According to ML-r2SCAN+rVV10, triclinic HfO(NO$_{3}$)$_{2}$ (space group P$\bar{1}$) has an elastic constant (C12) of 18 GPa.
According to ML-r2SCAN+rVV10, orthorhombic TiSb$_{3}$ (space group Cmcm) has a lowest plasmon of 17 eV.
At the ML-r²SCAN level, orthorhombic TaVGe$_{2}$ (space group Cmmm) shows a largest atomic moment of 0.9 μB.
At the ML-r2SCAN+U level, BaPbCr2O5 (space group P21/m) shows a gap slope with pressure of -6 meV/GPa.